Machine-learning estimates, not calculations

Calculations on a complex of a germanium atom occupying a gallium site and an O_i interstitial in wurtzite GaN with ML-predicted HSE06 yield an energy gain upon Ge_Ga(+1) + O_i(0) → Ge_Ga–O_i(+1) of 0.06 eV.

With ML-estimated HSE06, we obtain for substitutional Be on the Si sublattice next to substitutional Ta on the Si sublattice in sinoite (Si2N2O) (remark: shallow levels aren't counted) a location of ε(+1/0) above the valence band edge of 0.43 eV.

With ML-r2SCAN, we obtain for interstitial As with charge 0 in wurtzite BeO a long-range migration barrier of 1.21 eV.

With ML-estimated HSE06, we obtain for substitutional Cd on the Al sublattice next to an I_O substitution in sapphire (Al2O3) (remark: shallow levels aren't counted) a transition level for +3/+2 relative to the VBM of 0.41 eV.

With ML-HSE06, we obtain for Y substituting for Si beside Al replacing a Si atom in alpha-quartz SiO2 in P3221 a binding energy (positive if they attract) (Al_Si(0) + Y_Si(0) → Al_Si–Y_Si(0)) of 1.17 eV.

With surrogate HSE06, we obtain for the first-neighbour pair formed by Be occupying one In site and the Co_i defect in bixbyite In2O3 in Ia-3 (remark: shallow levels aren't counted) a transition level above valence band (+1/0) of 2.58 eV.

With ML-predicted HSE06, we obtain for one Te atom in place of a host F atom and Y occupying one Ca site on neighbouring sites in fluorite CaF2 a fixed-charge binding energy for Te_F(+1) + Y_Ca(+1) → Te_F–Y_Ca(+2) of -0.11 eV.

With surrogate r2SCAN, we obtain for Ti_Ga bound to a nearest-neighbour Ga vacancy carrying total charge +1 in GaSb in F-43m (zinc-blende) a kinetic barrier to long-range diffusion of 1.75 eV.

Calculations on Fe on Hf's site next to P on Hf's site in HfZrO4 in Pc (an ordered alloy) with ML-estimated HSE06 yield a binding energy with the Fermi level at the conduction band's bottom of -0.76 eV.

Calculations on a gallium atom occupying a lanthanum site beside an Al_La substitution in rhombohedral LaAlO3 with ML-predicted HSE06 yield a binding energy (positive if they attract) (Fermi level at the valence band's top) of 0.37 eV.

With ML-HSE06, we obtain for the nearest-neighbour configuration of Nb substituting for Mo and the Mo vacancy in 2H-MoS2 (remark: shallow levels aren't counted) a ε(0/-1) − E_V of 0.13 eV.

With ML-HSE06, we obtain for the 1NN complex of one Sc atom in place of a host Ga atom with Be occupying one Ga site in β-Ga2O3 a binding energy (positive if they attract) (Fermi level at mid-gap) of 0.11 eV.

Calculations on substitutional Te on the N site next to Mg occupying one Si site in beta-Si3N4 in P63/m with ML-predicted HSE06 yield a binding energy (positive if they attract) (Mg_Si(0) + Te_N(+1) → Mg_Si–Te_N(+1)) of 3.36 eV.

Calculations on Hf on the Mg sublattice and N at an interstitial site side by side in MgO in Fm-3m with surrogate HSE06 yield a binding energy when E_F lies at mid-gap of 1.7 eV.

Calculations on a vacant oxygen site paired with an extra, interstitial iron atom in HfSiO4 in I41/amd with surrogate HSE06 yield a pair binding energy (v_O(0) + Fe_i(+1) → v_O–Fe_i(+1)) of 1.44 eV.

With ML-estimated HSE06, we obtain for a complex of a S_C substitution and a Ta atom occupying a C site in 4H-SiC an association energy for S_C(+1) + Ta_C(+1) → S_C–Ta_C(+2) of 0.03 eV.

With ML-predicted HSE06, we obtain for a single C atom replacing Te with substitutional Mg on the Zn site as its nearest neighbour in ZnTe in F-43m a binding energy (Fermi level at mid-gap) of 0.29 eV.

With estimated HSE06, we obtain for Be on the Hf sublattice and one Li atom in an interstitial position on neighbouring sites in monoclinic HfO2 a complex binding energy for total charge -1 of 1.81 eV.

Calculations on the Cl_N-V_N complex in wurtzite AlN with surrogate HSE06 yield a complex binding energy for total charge -2 of 1.79 eV.

Calculations on interstitial Li directly beside one Mn atom in an interstitial position in silicon with ML-estimated HSE06 (remark: shallow levels aren't counted) yield a +1/0 thermodynamic level (from VBM) of 0.95 eV.

With ML-estimated r2SCAN, we obtain for interstitial Ta diffusion in InGaZnO4 in P2/m (ordered crystalline, charge +2) a migration energy of 1.09 eV.

Calculations on W(i) in the +6 charge state in Y3Al5O12 (garnet) with ML-HSE06 yield a migration energy of 2.04 eV.

With ML-r2SCAN, we obtain for Pd on interstitial sites in charge state 0 in AlAs (zinc-blende) a rate-limiting migration barrier of 0.41 eV.

With ML-predicted HSE06, we obtain for a nearest-neighbor pair of Mo in place of one Ge atom and As at a Ge site in rutile GeO2 in P42/mnm a binding energy evaluated at the conduction band's bottom of 0.43 eV.